1. Sr3NiRu2O9 (space group P63/mmc), neutral O vacancy, O-rich: ML-r²SCAN defect formation energy 3.44 eV
2. Sc₄Gd (space group Imma, orthorhombic), (130) facet: ML-r²SCAN work function 3.25 eV